Estimated by a model fitted to DFT

Nb₂O₅(111)/Ba(110) interface | ML-r2SCAN+rVV10 (remark: this method failed a lab check: a work of adhesion's change between two substrates) | ideal work of separation 1.93 J m-2
P4/nmm LaSF(001) covered by Fm3̄m Ca(100) | ML-r2SCAN+rVV10 (remark: this method failed a lab check: work of separation) | ideal work of separation 1.13 J m-2
R3̄m Ba₃P₂O₈(0001) covered by Cmc2₁ Si₂N₂O(100) | ML-r2SCAN+rVV10 | ideal work of separation 0.79 J m-2
P3̄m1 CaZn₂As₂(0001) covered by Pm3̄m CoGa(110) | ML-r2SCAN+rVV10 (remark: this method failed a lab check: work of separation) | ideal work of separation 1.4 J m-2
Cmcm TaB(001) covered by Fd3̄m Pd₁₃Te₃(111) | ML-r2SCAN+rVV10 | ideal work of separation 4.51 J m-2
P3̄m1 Ti₂O(101̄0) covered by I4/mmm ZrH₂(112) | ML-r2SCAN+rVV10 | ideal work of separation 2.88 J m-2
I4̄2d CuGaS₂(110) covered by Pm3̄m MgPd(111) | ML-r2SCAN+rVV10 (remark: this method failed a lab check: work of separation) | ideal work of separation 1.57 J m-2
Cmcm HfGe₂(021) covered by Fm3̄m ThN(100) | ML-r2SCAN+rVV10 | ideal work of separation 1.94 J m-2